crystal  method  interfacial energy per unit area (γ_int) [J m⁻²]
interface between yttrium monoselenide and aluminum antimonide (110)  ML-r2SCAN meta-GGA  0.0
interface between Rh3Se8 and 4H-SiC(000-1)  ML-r2SCAN meta-GGA  1.4
interface between samarium and InGaAs2(110)  ML-r2SCAN meta-GGA  -3.5
interface between Yb3Si5 and c-BN(110)  ML-r2SCAN meta-GGA  3.4
interface between MoRh3 and aluminum nitride (000-1)  ML-r2SCAN meta-GGA  2.3
interface between hafnium disilicide and boron arsenide (110)  ML-r2SCAN meta-GGA  0.9
TiNi3 on Ga2AsSb(110)  ML-r2SCAN meta-GGA  1.0
AuSn on Ga2AsP(110)  ML-r2SCAN meta-GGA  0.7
interface between Mo3Ge and cadmium selenide (0001)  ML-r2SCAN meta-GGA  1.3
interface between LaPt2 and gallium antimonide (110)  ML-r2SCAN meta-GGA  0.1
interface between HfNi2Ga and InGaP2(001)  ML-r2SCAN meta-GGA  0.3
interface between lanthanum dihydride and gallium antimonide (110)  ML-r2SCAN meta-GGA  -0.4
interface between Pd3Sn and silicon(111)  ML-r2SCAN meta-GGA  -0.1
interface between trivanadium silicide and 4H-SiC(000-1)  ML-r2SCAN meta-GGA  2.0
interface between nitinol and indium phosphide (001)  ML-r2SCAN meta-GGA  -0.4
Ti3Pt on β-Ga2O3(001)  ML-r2SCAN meta-GGA  -3.1
interface between Mg3La and AlGaN2(0001)  ML-r2SCAN meta-GGA  0.1
interface between tungsten diboride and gallium arsenide (110)  ML-r2SCAN meta-GGA  1.8
interface between Au2Pb and zinc sulfide (001)  ML-r2SCAN meta-GGA  0.5
interface between ZrRh3 and silicon(110), with segregated Ga  ML-r2SCAN meta-GGA  -1.0
Au3In on H-terminated diamond(111)  ML-r2SCAN meta-GGA  -0.6
interface between RhBi2 and indium phosphide (001)  ML-r2SCAN meta-GGA  0.7
interface between zirconium monohydride and silicon(111), with segregated W  ML-r2SCAN meta-GGA  -0.1
interface between Hf5Sn3 and H-terminated diamond(111)  ML-r2SCAN meta-GGA  0.3